However they are worded, all statements below give machine-learned estimates of the named method's results, not calculations or measurements. Some random noise has been added.

With exchange and correlation described by surrogate DFT-HSE06, the E<sub>bind</sub> (neutral defects, positive = bound) for an interstitial Al atom complexed with Hf-site Si in ordered Hf<sub>0.5</sub>Zr<sub>0.5</sub>O<sub>2</sub> (Pc, ordered alloy) is 2.6 eV.
If surrogate DFT-HSE06 is used for the N–Mg complex (Nᵢ–Mg_Si) in zinc-blende Si₀.₅Ge₀.₅ (an ordered alloy), the resulting binding energy of the complex (positive if bound) for neutral defects is 1.3 eV.
Within the surrogate DFT-HSE06 approximation, the Eb (positive if bound) for neutral pair from neutral constituents for Mg(Ge)–O(Ge) in α-germanium takes the value 2.75 eV.
If you need the interfacial segregation energy for the Ag_i defect where V5Si3 meets SiGe(100) (remark: an idealized interface), surrogate DFT-r2SCAN gives -2.17 eV.
In this work, the segregation energy for an extra nitrogen atom between lattice sites sitting between the Ir film and the Si(111) surface (remark: an idealized interface) at the surrogate DFT-r2SCAN level is -0.83 eV.
Method: surrogate DFT-HSE06; property: pairing energy (neutral pair from neutral constituents, positive = bound); structure: H on Ge's site next to interstitial Mn in diamond-cubic Ge (Fd-3m); value: 3.3 eV.
The surrogate DFT-HSE06 result for the binding energy (positive if they attract) (between neutral defects) of germanium incorporated on the silicon sublattice complexed with phosphorus incorporated on the nitrogen sublattice in β-silicon nitride is 1.5 eV.
If you need the work of separation after relaxation for Rh(111) on TiSi(110) (FeB type) with an amount of titanium equivalent to 0.59 ML where the two meet (remark: not checked against measurements), surrogate DFT-r2SCAN gives 2.8 J m⁻².
We consider the C4V complex in α-Ge after capturing the O_i defect (remark: all defects neutral), for which the surrogate DFT-HSE06 interstitial-to-cluster binding energy is about 1.7 eV.
[surrogate DFT-HSE06] The association energy (energy cost of separating the pair) for neutral pair from neutral constituents for Bi on C's site next to Sb on C's site in 4H-SiC (P63mc) is about 0.1 eV.
